Estimated by a model fitted to DFT

Compound; Symmetry; System; Method; Migration barrier [eV]
ordered zinc-blende SiGe; F-43m; Ta(i) migration, +3 charge state; surrogate r²SCAN; 1.79
rutile stannic oxide; P42/mnm; As(i) migration, -1 charge state; ML-estimated HSE; 0.81